Estimated by a model fitted to DFT

estimated r2SCAN+rVV10 run on Pm-3m MgAu(100) on Pa-3 MgTe2(100) (remark: this method failed a lab check: work of separation) finished: ideal work of separation (W_sep) = 1.74 J m-2
estimated r2SCAN+rVV10 run on Pbcn Mo2C(111) on R-3 Mo3Te4(10-11) finished: ideal work of separation (W_sep) = 2.31 J m-2
estimated r2SCAN+rVV10 run on KPrO2(0001) with a nickel antimonide (10-11) overlayer (remark: this method failed a lab check: work of separation) finished: ideal work of separation (W_sep) = 0.56 J m-2
estimated r2SCAN+rVV10 run on ZrGeTe4(010) with a palladium(100) overlayer (remark: this method failed a lab check: work of separation) finished: ideal work of separation (W_sep) = 1.83 J m-2
estimated r2SCAN+rVV10 run on ruthenium aluminide (110) coating on Sn-terminated zirconium tin carbide (0001) (remark: this method has passed no lab check, and failed one on pairs that react) finished: separation work = 3.29 J m-2
estimated r2SCAN+rVV10 run on platinum(II) sulfide (110) with an AuZn(100) overlayer (remark: this method failed a lab check: work of separation) finished: ideal work of separation (W_sep) = 2.33 J m-2
estimated r2SCAN+rVV10 run on lead selenide (100) with a copper diselenide (101) overlayer (remark: this method failed a lab check: work of separation) finished: ideal work of separation (W_sep) = 0.51 J m-2
estimated r2SCAN+rVV10 run on copper zinc silicon sulfide (110) with a nickel monosilicide (111) overlayer (remark: this method failed a lab check: work of separation) finished: ideal work of separation (W_sep) = 1.14 J m-2